formula	theory	remark	hole barrier from In0.75Al0.25P into In0.1875Al0.8125Sb [eV]
In0.75Al0.25P/In0.1875Al0.8125Sb on InAs(001)	ML-HSE06 + spin-orbit coupling	this method failed a lab check	-0.68